Estimates from a network trained on simulations for known or invented materials (not calculations).

According to ML-r2SCAN+rVV10, a film of P6/mmm YGa$_2$ (10$\bar{1}$1) on Cmc2$_1$ BaZnF$_4$ (110) (remark: this method failed a lab check) has a work of separation of 1.09 J/m².

At the ML-r2SCAN+rVV10 level, a film of P$\bar{3}$m1 Ni$_2$In$_3$ (01$\bar{1}$1) on I$\bar{4}$3m Li$_3$NbO$_4$ (100) (remark: this method failed a lab check) shows a work of separation of 0.62 J/m².

According to ML-r2SCAN+rVV10, P63/mmc Ti(0001) on Fm-3m LaN(100) (remark: this method failed a lab check) has a work of separation of 2.71 J/m².

According to ML-r2SCAN+rVV10, a film of I4/mcm KInTe$_2$ (110) on F$\bar{4}$3m CuBr (110) (remark: this method failed a lab check) has a work of separation of 0.32 J/m².

At the ML-r2SCAN+rVV10 level, I4/mmm TiAl3(112) on P63mc BeO(10-10) (remark: this method failed a lab check) shows a work of separation of 0.83 J/m².

According to ML-r2SCAN+rVV10, a film of P$\bar{6}$m2 MoP (0001) on Pca2$_1$ CoAsS (010) (remark: this method failed a lab check) has a work of separation of 3.20 J/m².

At the ML-r2SCAN+rVV10 level, a film of I4/mcm V$_5$Si$_3$ (101) on P6$_3$/mmc Cd (0001) (remark: this method failed a lab check) shows a work of separation of 2.08 J/m².

According to ML-r2SCAN+rVV10, a film of I4/mcm Ta$_5$Ge$_3$ (110) on R$\bar{3}$c TeO$_3$ (0001), lattice match 2 (remark: this method failed a lab check) has a work of separation of 6.56 J/m².

At the ML-r2SCAN+rVV10 level, a film of P6$_3$/mcm Sc$_5$Ge$_3$ (10$\bar{1}$1) on Fm$\bar{3}$m Cu (100), lattice match 4 (remark: this method failed a lab check) shows a work of separation of 2.81 J/m².

At the ML-r2SCAN+rVV10 level, P-4m2 InGaSb2(100) [zincblende (110)] on R-3m GeSb2Te4(0001) (remark: this method failed a lab check) shows a work of separation of 0.28 J/m².

According to ML-r2SCAN+rVV10, a film of Fm$\bar{3}$m KCl (110) on Fd$\bar{3}$m ZnGa$_2$O$_4$ (111) (remark: this method failed a lab check) has a work of separation of 1.22 J/m².

At the ML-r2SCAN+rVV10 level, a film of Fm$\bar{3}$m KCl (100) on Fm$\bar{3}$m SrTe (100) (remark: this method failed a lab check) shows a work of separation of 0.35 J/m².